Estimated by a model fitted to DFT

Antimony incorporated on the gallium sublattice adjacent to manganese incorporated on the gallium sublattice in wurtzite GaN was studied in estimated HSE (remark: shallow levels aren't counted), where its (2+/+) level relative to the valence band maximum equals 0.82 eV.
An oxygen vacancy adjacent to aluminum incorporated on the hafnium sublattice in HfZrO4 in Pc (modeled as an ordered alloy) was studied in ML-predicted HSE (remark: shallow levels aren't counted), where its (+/0) level relative to the valence band maximum equals 4.22 eV.